Pd2Co6Hf3Na4O21 (P31m, no. 157)
functional: ML-r2SCAN shifted to the HSE06 gap
onset of direct absorption at 1 per μm: 3.08 eV

NpMgF6 (Fm-3m, no. 225)
functional: ML-r2SCAN+U shifted to the HSE06 gap
onset of direct absorption at 1 per μm: 6.29 eV

Cs2S2 (dicesium disulfide) (P-62m, no. 189)
functional: ML-r2SCAN+rVV10 shifted to the HSE06 gap
onset of direct absorption at 1 per μm: 3.47 eV

C17H13As3O2S (P-1)
functional: ML-r2SCAN+rVV10 shifted to the HSE06 gap
onset of direct absorption at 1 per μm: 3.60 eV